Within ML-r²SCAN+rVV10, BaInAl (P-3m1) is found to have a shear modulus of 23.6 GPa.
Within ML-r²SCAN+U, CrSnSbO6 (P42nm) (at 300 K) is found to have an isotopically pure lattice thermal conductivity of 35 W/(m K).
Within ML-r²SCAN+rVV10, BaMgZnGa (C2221) is found to have a plasma frequency of 3.14 eV.
Within ML-r2SCAN, a dilute Ta impurity in Mo (Im-3m, no. 229) is found to have a heat of solution from its element of -0.67 eV.
Within ML-r2SCAN, TiSi on InGaAs2(110) is found to have an interface energy of 0.91 J/m².
Within ML-r²SCAN+rVV10, Cs3K6Na2Np3Se12S3 (P2/m, no. 10) is found to have an electron effective mass of 7.0 m_e.
Within ML-r²SCAN+rVV10, the 1L SnS2/PdBi2 interface is found to have a unrelaxed work of separation of 0.43 J/m².
BiAlO2 (C2/c) was studied in ML-r²SCAN+rVV10, where its estimated band gap equals 0.00 eV.
Within ML-r2SCAN, Ag5Ge2S7 (Cc, no. 9) is found to have a shear modulus of 12.7 GPa.
Within ML-r2SCAN, the ZnS (110)–GdB6 interface is found to have an interface energy of 0.43 J/m².
the a-Mg0.8Al0.2O1.1/SiGe interface was studied in ML-r²SCAN with hybrid band edges (remark: a learned potential made the glass; this method failed a lab check), where its electron barrier equals 1.90 eV.
Within ML-HSE06, N on S's site in LaBi7S12 (P42/nmc) (remark: further charges may be stable) is found to have a transition level above valence band (0/-1) of 0.14 eV.
Within ML-r2SCAN, Cu3(TeO3)2Cl2 (P-1) is found to have an electron effective mass of 6.8 m_e.
Within ML-HSE06 + SOC, the interface of In0.375Al0.625As0.875P0.125 with Zn0.875Mg0.125S0.125Se0.875 on a (001) In0.6875Ga0.3125P substrate (remark: this method failed a lab check) is found to have a hole barrier from the first layer into the second of 0.74 eV.
Na2WSe4 in bilayer form was studied in ML-r²SCAN+rVV10 (remark: this method failed a lab check), where its work of separation equals 0.242 J/m².
Ca4Bi2O9 (P-3c1, no. 165) was studied in ML-r2SCAN, where its hole mass equals 6.0 m_e.